Estimates from a network trained on simulations.

Q: What does ML-RPBE give for a (112) slab of tetragonal Ag6 Cu4 Ga2 Ge4 La3 (I-42m)?
A: The CH3 adsorption energy using the revised PBE functional of Hammer, Hansen and Nørskov is 0.65 eV.

Q: What does an ML model of the study of adsorption in HSE06+D4 (starting from r²SCAN's structures) give for a (001) slab of orthorhombic Co2 Ga1 Tm6 (Immm)?
A: The E_ads of CO (HSE06+D4) is -3.24 eV.

Q: What does ML-r2SCAN meta-GGA give for a (210) slab of monoclinic As2 Ga2 Sr1 (P2/m)?
A: The energy of adsorption of CH3 (r²SCAN meta-GGA) is 0.79 eV.

Task: estimate the ML-r2SCAN meta-GGA result for a (001) slab of monoclinic Co7 Ga1 Sb8 (Pm).
Answer: meta-GGA (r2SCAN) adsorption energy for *H -0.36 eV

Q: What does an ML model of the study of adsorption in HSE06+D4 (starting from r²SCAN+rVV10's structures) give for a (110) slab of orthorhombic Ce2 Cu1 S5 Sc1 (Cmc21)?
A: The HSE06-D4 Ead of S is -0.90 eV.

Q: What does ML-RPBE give for a (110) slab of cubic Pd15 Ru1 Sc12 Tc1 Zr5 (Fm-3m)?
A: The ΔE_C (RPBE) is 1.36 eV.

Q: What does an ML model of the study of adsorption in HSE06+D4 (starting from r²SCAN+rVV10's structures) give for a (01-15) slab of rhombohedral Mg2 Tm1 Yb2 Zn7 (R-3m)?
A: The HSE06-D4 Ead of S is -2.94 eV.

Task: estimate the ML-r2SCAN meta-GGA result for a (001) slab of orthorhombic Ag1 K2 S4 Ta1 (Fddd).
Answer: energy of adsorption of NH3 (r²SCAN meta-GGA) -0.63 eV

Q: What does an ML model of the study of adsorption in HSE06 (starting from r²SCAN's structures) give for a (201) slab of tetragonal B2 V3 (P4/mbm)?
A: The oxygen adsorption energy calculated with the HSE06 hybrid functional is -2.26 eV.

Q: What does an ML model of the study of adsorption in HSE06 (starting from r²SCAN's structures) give for the (001) surface of ThNF (P4/nmm)?
A: The ΔE_ads(NH3) at the HSE06 level is -0.65 eV.

Task: estimate the ML model of the study of adsorption in HSE06 (starting from r²SCAN's structures) result for a (11-21) slab of hexagonal Mg1 Pt1 Si1 (P-62m).
Answer: hydrogen adsorption energy calculated with the HSE06 hybrid functional -0.51 eV

Task: estimate the ML model of the study of adsorption in HSE06+D4 (starting from r²SCAN's structures) result for a (010) slab of orthorhombic Ni2 Si3 Zr2 (Cmcm).
Answer: E_ads of CO (HSE06+D4) -1.44 eV

Q: What does ML-RPBE give for a (210) slab of cubic Co1 Fe1 Si1 Ti1 (F-43m)?
A: The CO adsorption energy using the revised PBE functional of Hammer, Hansen and Nørskov is -2.01 eV.

Task: estimate the ML-RPBE result for a (10-1) slab of monoclinic As1 Se5 Y6 (C2/m).
Answer: ΔE_N (RPBE) 0.38 eV

Q: What does ML-r2SCAN meta-GGA give for a (101) slab of tetragonal Ir4 Mn1 W3 (I4/mmm)?
A: The meta-GGA (r2SCAN) adsorption energy for *F is -1.57 eV.

Task: estimate the ML-RPBE result for a (110) slab of B2 FeAl.
Answer: ΔE_O (RPBE) -0.64 eV

Task: estimate the ML model of the study of adsorption in HSE06 (starting from r²SCAN+rVV10's structures) result for a (111) slab of monoclinic Ca1 Mg3 N6 Sb2 (P21).
Answer: sulfur adsorption energy calculated with the HSE06 hybrid functional -1.01 eV

Task: estimate the ML model of the study of adsorption in HSE06+D4 (starting from r²SCAN's structures) result for a (110) slab of cubic Cu (P4132).
Answer: E_ads of OH (HSE06+D4) -0.19 eV

Task: estimate the ML-RPBE result for the (013) surface of BaSr2Ga2Si2 (Immm).
Answer: ΔE_O (RPBE) -1.55 eV

Q: What does an ML model of the study of adsorption in HSE06+D4 (starting from r²SCAN's structures) give for a (100) slab of monoclinic As3 W2 (P21/m)?
A: The HSE06-D4 Ead of H is -0.18 eV.

Q: What does ML-RPBE give for a (100) slab of tetragonal B1 Fe11 Y1 (P4/nmm)?
A: The ΔE_N (RPBE) is -1.45 eV.

Q: What does ML-r2SCAN meta-GGA give for a (31-2) slab of monoclinic Cr2 In1 Nb1 Se8 Tl2 (C2/m)?
A: The energy of adsorption of OH (r²SCAN meta-GGA) is 0.14 eV.

Task: estimate the ML model of the study of adsorption in HSE06 (starting from r²SCAN's structures) result for a (100) slab of tetragonal Bi1 Mg1 Zr1 (P4/nmm).
Answer: ΔE_ads(CO) at the HSE06 level -1.99 eV

Task: estimate the ML-r2SCAN meta-GGA result for the (111) surface of Ca2AuGa3 (Cm).
Answer: meta-GGA (r2SCAN) adsorption energy for *F -2.31 eV